Estimates, from a fitted model

Columns: ML-estimated Poisson's ratio; ML-estimated enthalpy of formation from the elements [eV per atom]; ML-estimated Debye temperature θ_D [K]
NiMnIn = 0.31 -0.19 279
Cd1 In4 K3 Se9 Tl1 = 0.28 -0.89 162
cubic Co1 Ni1 V1 (Fm-3m) = 0.31 -0.16 470
Al1 B1 Sc3 = 0.22 -0.50 484
O7 Pt2 Sm2 = 0.31 -2.21 414
B2 In1 Mn2 = 0.21 -0.24 457